{"compound": "CaSrFe2O6", "space_group": "Pmn21", "method": "ML-r²SCAN+U", "(ρλ)_max (worst transport axis) [×10⁻¹⁶ Ω m²]": 36.0}
{"compound": "La₄Y₂Si₄Sn₅Ir₃", "space_group": "No. 38", "method": "ML-r²SCAN", "cohesive energy [eV atom⁻¹]": 5.37}
{"compound": "Sc₄RhAg", "space_group": "No. 12", "method": "ML-r²SCAN", "reflectivity for light of wavelength 450 nm [%]": 41.6}
{"compound": "Nb5AlSb2", "space_group": "I4/mcm", "method": "ML-PBEsol", "volume [Å3/atom]": 17.9}
{"compound": "Ti₄TaO₂", "space_group": "No. 194", "method": "ML-r²SCAN", "spin-orbit-corrected formation energy per atom [eV atom⁻¹]": -1.59}
{"compound": "Sr₂FeNi", "space_group": "No. 160", "method": "ML-r²SCAN+rVV10", "universal anisotropy factor AU": 4.1}
{"compound": "EuCo₆Cu₃Pb₁₀", "space_group": "No. 67", "method": "ML-r²SCAN", "magnetic moment per atom [μ_B/atom]": 0.195}
{"compound": "K2CaBr4", "space_group": "P-1", "method": "ML-r²SCAN + spin-orbit coupling", "spin-splitting energy ΔE (CB) [meV]": 0.0}